Surrogate-model predictions

estimated r²SCAN+rVV10 run on F-43m TaRuSb(100) on F-43m InP(110) finished: interface separation energy = 1.79 J/m^2
estimated r²SCAN+rVV10 run on film of orthorhombic Pd7Se4(010) on monoclinic Ta2O5(100) (remark: this method failed a lab check: work of separation) finished: interface separation energy = 0.73 J/m^2
estimated r²SCAN+rVV10 run on Fm-3m NdS(100) on Fd-3m LaRu2(100) finished: interface separation energy = 1.98 J/m^2
estimated r²SCAN+rVV10 run on film of cubic Xe(100) on tetragonal InGaSb2(100) [zincblende (110)] finished: interface separation energy = 0.17 J/m^2
estimated r²SCAN+rVV10 run on P213 CoSi(110) on Fd-3m NdPt2(110) finished: interface separation energy = 3.21 J/m^2
estimated r²SCAN+rVV10 run on film of trigonal V6C5(0001) on rhombohedral TlSbTe2(0001) (remark: this method failed a lab check: work of separation) finished: interface separation energy = 0.78 J/m^2
estimated r²SCAN+rVV10 run on film of cubic LaMg(110) on cubic BeS(110) (remark: this method failed a lab check: work of separation) finished: interface separation energy = 1.01 J/m^2
estimated r²SCAN+rVV10 run on film of rhombohedral HgIn(01-12) on cubic TaIr3(111) finished: interface separation energy = 2.79 J/m^2
estimated r²SCAN+rVV10 run on film of tetragonal ZrAl3(101) on cubic Ge(110) (remark: this method failed a lab check: work of separation) finished: interface separation energy = 2.35 J/m^2
estimated r²SCAN+rVV10 run on I4/mmm WSi2(001) on Fm-3m YP(100) finished: interface separation energy = 1.55 J/m^2
estimated r²SCAN+rVV10 run on P63/mmc Cr2AlC(0001) on P63/mmc MgMoN2(0001) (remark: this method failed a lab check: work of separation) finished: interface separation energy = 2.43 J/m^2
estimated r²SCAN+rVV10 run on Pnma SrRuO3(010) on Pm-3m SrMg(100) finished: interface separation energy = 3.84 J/m^2
estimated r²SCAN+rVV10 run on film of hexagonal WS2(0001) on chalcopyrite AgAlTe2(103) finished: interface separation energy = 0.22 J/m^2
estimated r²SCAN+rVV10 run on film of monoclinic ZrTe3(001) on ReO3-type ScF3(110) (remark: this method failed a lab check: work of separation) finished: interface separation energy = 0.26 J/m^2
estimated r²SCAN+rVV10 run on La(111)–LiGaO2(100) interface (remark: this method failed a lab check: a work of adhesion's change between two substrates) finished: work of interfacial separation per unit area = 2.43 J/m^2
estimated r²SCAN+rVV10 run on film of orthorhombic perovskite BaTiO3(100) on tetragonal La2O2Te(101) finished: interface separation energy = 1.7 J/m^2